an ML model of a dielectric-dependent hybrid + SOC gives BaSn$_{0.5}$Ge$_{0.5}$O$_{3}$/La$_{0.5}$Bi$_{0.5}$GaO$_{3}$ (substrate: KTaO$_{3}$(001)) (remark: this method failed a lab check) a valence-band offset (BaSn$_{0.5}$Ge$_{0.5}$O$_{3}$ minus La$_{0.5}$Bi$_{0.5}$GaO$_{3}$) of -0.92 eV.
an ML model of a dielectric-dependent hybrid + SOC gives PbTiO$_{3}$/CaZrO$_{3}$ (substrate: SrSnO$_{3}$(001)) (remark: this method failed a lab check) a valence-band offset (PbTiO$_{3}$ minus CaZrO$_{3}$) of 1.52 eV.